Estimated by a model fitted to DFT

Q: What does ML-estimated r2SCAN+rVV10 give for the bcc W(110)/B2 ErMg(111) interface?
A: The ideal work of separation is 3.26 J m-2.

Q: What does ML-estimated r2SCAN+rVV10 give for the orthorhombic LaRh(010)/monoclinic NbTe$_2$(10-1) interface?
A: The ideal work of separation is 1.08 J m-2.

Task: estimate the ML-estimated r2SCAN+rVV10 result for Al-terminated Ti$_2$AlN(0001) (211 MAX structure) with a Nb(110) overlayer (remark: this method has passed no lab check, and failed one on pairs that react).
Answer: ideal work of separation 3.74 J m-2

Task: estimate the ML-estimated r2SCAN+rVV10 result for the tetragonal K$_2$PdCl$_4$(001)/rhombohedral Al$_2$O$_3$(01-12) interface.
Answer: ideal work of separation 0.41 J m-2

Task: estimate the ML-estimated r2SCAN+rVV10 result for the A15 Nb$_3$Au(100)/cubic PdCu$_3$(100) interface.
Answer: ideal work of separation 4.05 J m-2

Task: estimate the ML-estimated r2SCAN+rVV10 result for the fcc Cu(111)/chalcopyrite MgGeP$_2$(101) interface (remark: this method failed a lab check: work of separation).
Answer: ideal work of separation 1.66 J m-2

Task: estimate the ML-estimated r2SCAN+rVV10 result for Fm-3m Co(100) on P42/mnm MoO2(001).
Answer: ideal work of separation 2.45 J m-2

Q: What does ML-estimated r2SCAN+rVV10 give for the hexagonal Tc(0001)/TiSi$_2$(010) (Cmcm) interface?
A: The ideal work of separation is 4.55 J m-2.

Task: estimate the ML-estimated r2SCAN+rVV10 result for the rock-salt CdO(100)/tetragonal Ba$_2$HfS$_4$(001) interface.
Answer: ideal work of separation 0.66 J m-2

Q: What does ML-estimated r2SCAN+rVV10 give for the tetragonal Ca$_4$As$_2$O(101)/trigonal CaI$_2$(0001) interface?
A: The ideal work of separation is 0.27 J m-2.

Q: What does ML-estimated r2SCAN+rVV10 give for the tetragonal TiAl(001)/orthorhombic V$_3$B$_4$(001) interface?
A: The ideal work of separation is 4.82 J m-2.

Q: What does ML-estimated r2SCAN+rVV10 give for the orthorhombic RuGa$_2$(001)/cubic KMgF$_3$(100) interface?
A: The ideal work of separation is 0.57 J m-2.

Task: estimate the ML-estimated r2SCAN+rVV10 result for Pm-3m KZnF3(110) on Fm-3m BaO(100).
Answer: ideal work of separation 0.45 J m-2

Task: estimate the ML-estimated r2SCAN+rVV10 result for the orthorhombic Pd$_3$S(111)/orthorhombic GeSe(100) interface (remark: this method failed a lab check: work of separation).
Answer: ideal work of separation 1.63 J m-2

Q: What does ML-estimated r2SCAN+rVV10 give for the hexagonal Tm(10-10)/tetragonal Co$_2$B(211) interface?
A: The ideal work of separation is 4.13 J m-2.

Q: What does ML-estimated r2SCAN+rVV10 give for Pnma LaFeO3(110) on I41/amd SrCu2O2(100)?
A: The ideal work of separation is 1.42 J m-2.

Q: What does ML-estimated r2SCAN+rVV10 give for P4/nmm PrOCl(001) on Fm-3m CsF(100)?
A: The ideal work of separation is 0.32 J m-2.

Q: What does ML-estimated r2SCAN+rVV10 give for the bcc Cs(100)/hexagonal NdGa$_2$(10-12) interface?
A: The ideal work of separation is 0.87 J m-2.

Task: estimate the ML-estimated r2SCAN+rVV10 result for Cmcm Zr3AlN(021) on Cmcm TiSi2(010).
Answer: ideal work of separation 3.84 J m-2

Q: What does ML-estimated r2SCAN+rVV10 give for Fm-3m KH(100) on R-3c Al2O3(0001)?
A: The ideal work of separation is 1.51 J m-2.

Q: What does ML-estimated r2SCAN+rVV10 give for the B2 VTc(100)/cubic ScPt$_3$(100) interface?
A: The ideal work of separation is 5.32 J m-2.

Q: What does ML-estimated r2SCAN+rVV10 give for the rhombohedral KYS$_2$(0001)/monoclinic AlNbO$_4$(001) interface?
A: The ideal work of separation is 0.29 J m-2.

Task: estimate the ML-estimated r2SCAN+rVV10 result for the TaN(10-11) (P-62m)/B2 TiRe(110) interface.
Answer: ideal work of separation 4.29 J m-2

Q: What does ML-estimated r2SCAN+rVV10 give for the hexagonal Ru(0001)/orthorhombic Mo$_2$C(010) interface?
A: The ideal work of separation is 5.13 J m-2.